A fitted model's guesses for materials that may not exist (not simulated directly)

Formula  Symmetry  System  Functional  Remark  Result
amorphous Fe51Hf49 oxide  -  -  ML-DFT (r2SCAN)  a learned potential made the glass  static dielectric constant 17.8
B1 Cr1 Fe1  No. 69  B–Cr antisite pair, charge: 0  ML-DFT (r2SCAN)  -  energy to exchange two nearby atoms 3.46 eV
Co1 N2 Ru1 (100) surface  No. 122  -  ML-DFT (r2SCAN)  -  work function 4.87 eV
NaVO$_2$(BrO$_3$)$_2$·H$_2$O  No. 4  -  ML-hybrid DFT (HSE06)  -  predicted band gap 4.40 eV
Cr(100)/KBrO$_3$(11$\bar{2}$0) interface  -  -  ML-r2SCAN+rVV10 with HSE06 band edges  this method failed a lab check  electron barrier 1.95 eV
Nb solute in Pt at 800 K  -  -  ML-DFT (r2SCAN)  -  free energy of segregation to grain boundaries -0.05 eV
interface of GaAs$_{0.875}$P$_{0.125}$ with In$_{0.4375}$Al$_{0.5625}$As$_{0.25}$P$_{0.75}$, (001) orientation, at the in-plane lattice constant of InP  -  -  ML-HSE06 with spin–orbit coupling  this method failed a lab check  hole barrier from the first layer into the second 0.62 eV
Te$_{0.43}$La$_{0.22}$Si$_{0.18}$Pb$_{0.17}$O$_{1.72}$ glass  -  -  ML-r2SCAN+rVV10  a learned potential made the glass  Young's modulus 45.3 GPa
As2 Cs5 I3 Mn4 Te2  No. 123  -  ML-r2SCAN+rVV10  -  predicted band gap 1.45 eV
ZrMo$_2$ on GaAs(001)  -  -  ML-DFT (r2SCAN)  -  interface energy 0.08 J/m²
aluminum zirconium oxynitride glass (Zr/(Al+Zr) = 0.46, N/(N+O) = 0.15)  -  -  ML-r2SCAN with HSE06's shift  a learned potential made the glass; this method failed a lab check  predicted Tauc gap 4.20 eV
C$_8$H$_6$PtO$_8$  No. 15  -  ML-hybrid DFT (HSE06)  -  predicted band gap 3.10 eV